Machine-learning estimates, not calculations

{"formula": "full-Heusler Co2MnGe(110) deposited on cubic SiC2N4(110)", "xc": "estimated r2SCAN+rVV10", "remark": "this method failed a lab check: work of separation", "work of separation [J/m²]": 0.87}
{"formula": "hexagonal TiSe(10-10) deposited on orthorhombic CaBr2(010)", "xc": "estimated r2SCAN+rVV10", "remark": "this method failed a lab check: work of separation", "work of separation [J/m²]": 0.63}
{"formula": "cubic SrMg(100) deposited on trigonal BaZnO2(01-12)", "xc": "estimated r2SCAN+rVV10", "remark": "this method failed a lab check: work of separation", "work of separation [J/m²]": 1.21}
{"formula": "M-GdNbO4(010) deposited on hexagonal YCuO2(10-10)", "xc": "estimated r2SCAN+rVV10", "work of separation [J/m²]": 1.28}
{"formula": "hexagonal Ta2GaC(0001) deposited on cubic Li2Se(110)", "xc": "estimated r2SCAN+rVV10", "remark": "this method failed a lab check: work of separation", "work of separation [J/m²]": 1.46}
{"formula": "Al(001)–rock salt-structured KBr(001) interface", "xc": "estimated r2SCAN+rVV10", "remark": "this method failed a lab check: a work of adhesion's change between two substrates", "work of separation [J/m²]": 0.27}
{"formula": "Pm-3m YbIn(100) on Fd-3m LaNi2(111)", "xc": "estimated r2SCAN+rVV10", "work of separation [J/m²]": 2.37}
{"formula": "cubic YH2(111) deposited on cubic PbF2(111)", "xc": "estimated r2SCAN+rVV10", "remark": "this method failed a lab check: work of separation", "work of separation [J/m²]": 0.8}
{"formula": "Cc Cu2SiS3(010) on F-43m InP(110)", "xc": "estimated r2SCAN+rVV10", "work of separation [J/m²]": 0.57}
{"formula": "CrVO4-type InVO4(010) deposited on tetragonal Bi2O2Se(112)", "xc": "estimated r2SCAN+rVV10", "work of separation [J/m²]": 1.11}
{"formula": "cubic PbTiO3(100) deposited on NaCl-type NaI(100)", "xc": "estimated r2SCAN+rVV10", "work of separation [J/m²]": 0.47}
{"formula": "monoclinic NbAs2(20-1) deposited on Nowotny–Juza LiZnN(100)", "xc": "estimated r2SCAN+rVV10", "remark": "this method failed a lab check: work of separation", "work of separation [J/m²]": 1.25}
{"formula": "R-3m Bi(0001) on P6/mmm LaCu2(10-11)", "xc": "estimated r2SCAN+rVV10", "work of separation [J/m²]": 1.42}
{"formula": "cubic Ir3Ge7(110) deposited on cubic TiW(110) [bcc (110)]", "xc": "estimated r2SCAN+rVV10", "work of separation [J/m²]": 3.91}
{"formula": "orthorhombic Sr2Ta2O7(010) deposited on orthorhombic LaGaO3(110)", "xc": "estimated r2SCAN+rVV10", "work of separation [J/m²]": 1.02}
{"formula": "I41/amd Sn(110) on P21212 As2SO6(001)", "xc": "estimated r2SCAN+rVV10", "remark": "this method failed a lab check: work of separation", "work of separation [J/m²]": 0.29}
{"formula": "columbite-type CaNb2O6(100) deposited on hexagonal ZnO(11-20)", "xc": "estimated r2SCAN+rVV10", "work of separation [J/m²]": 1.28}
{"formula": "Pm-3m TiTc(110) on F-43m YPtSb(110)", "xc": "estimated r2SCAN+rVV10", "remark": "this method failed a lab check: work of separation", "work of separation [J/m²]": 2.82}
{"formula": "cubic MgAu(111) deposited on rhombohedral Al2O3(0001)", "xc": "estimated r2SCAN+rVV10", "remark": "this method failed a lab check: work of separation", "work of separation [J/m²]": 2.55}
{"formula": "hexagonal NbN(10-11) deposited on B1 ThSe(100)", "xc": "estimated r2SCAN+rVV10", "work of separation [J/m²]": 2.04}
{"formula": "Pa-3 PdAs2(100) on R-3m PtCoO2(0001)", "xc": "estimated r2SCAN+rVV10", "work of separation [J/m²]": 4.01}
{"formula": "P63/mmc ScTe(10-10) on C2/m Ni3Sn4(20-1)", "xc": "estimated r2SCAN+rVV10", "work of separation [J/m²]": 1.16}
{"formula": "Pm-3m HfIr3(111) on P63/mmc Re(0001)", "xc": "estimated r2SCAN+rVV10", "work of separation [J/m²]": 6.37}
{"formula": "Fm-3m Co(100) on P-3m1 Pr2O2S(0001)", "xc": "estimated r2SCAN+rVV10", "remark": "this method failed a lab check: work of separation", "work of separation [J/m²]": 1.48}